Learned estimates of DFT results for known or invented materials.

According to ML-DFT-r2SCAN, SnCu2Ti2 (C2/c, no. 15) has a cohesive energy with spin-orbit coupling of 4.22 eV/atom.
According to ML-DFT-r2SCAN, Sr2O3In2 (C2/m, no. 12) has an elastic constant (C11) of 91 GPa.
According to ML-DFT-r2SCAN, NbBaF7 (P2_1/m, no. 11) has a refractive index of 1.575.
At the ML-HSE06 + SOC level, the InAlAs (In fraction 0.125)/In0.1875Al0.5Ga0.3125As0.375P0.625 heterojunction grown on GaAs(001) shows a predicted second layer's gap of 1.99 eV.
At the ML-DFT-r2SCAN level, LaGa3Sn4O14 (R-3m, no. 166) shows a hole mass (in the ab plane) of 2.85 m_e.
According to ML-DFT-r2SCAN, BaLaPb10 (Pmmm) has an absorption of a small sphere in water (700 to 1350 nm) of 3.35 μm²/μm³.
At the ML-r2SCAN+rVV10 level, Ag3YP2S8 (C2/c, no. 15) shows an elastic constant (C33) of 66 GPa.
According to ML-r2SCAN+rVV10, In2SrBa2P4 (C2/m, no. 12) has a distance to the next conduction band of 0.57 eV.
At the ML-DFT-r2SCAN level, neutral V(Sn) in AlSn3Mg2 (P3m1, no. 156) shows a change of the net moment by a vacancy of -0.001 μB.
At the ML-DFT-r2SCAN level, Sn2PtPdSr (I-4m2, no. 119) shows a magnetic moment of 0.000 μB/atom.
At the ML-DFT-r2SCAN level, YSmGe (I4/mmm, no. 139) shows an interband ε2 (3 eV) of 10.4.
At the ML-DFT-r2SCAN level, In3Ag2La4 (C2/m, no. 12) shows an interband ε2 (0.75 eV) of 47.8.